* In0.3125Al0.5625Ga0.125As/Al0.5Ga0.5As0.375Sb0.625 heterojunction, (001) orientation, at the in-plane lattice constant of InP: ML-HSE06 with spin–orbit coupling (remark: this method failed a lab check) electron barrier from the first layer into the second 0.44 eV
* Al0.875In0.125As/Hg0.25Zn0.1875Mg0.5625S heterojunction, (001) orientation, at the in-plane lattice constant of GaSb: ML-HSE06 with spin–orbit coupling (remark: this method failed a lab check) electron barrier from the first layer into the second -0.37 eV